Properties predicted by machine learning for possibly hypothetical materials (not first-principles results).

[ML-DFT-r2SCAN] CsRb3P4O8 [P42/ncm]: estimated band gap = 3.41 eV